Predictions of a model fitted to DFT for known or invented materials (not calculations).

compound; symmetry; theory; splitting between the lowest CB and the next like-spin CB [eV]
C16H12CoCu6O2; #15; ML-r2SCAN+rVV10; 0.04
CoFe3As2(PO4)6; #1; ML-r2SCAN+U; 0.11
AgCrMo2O8; P-3m1; ML-r2SCAN+U; 0.01
Gd2OS2; #14; ML-r2SCAN+U; 0.00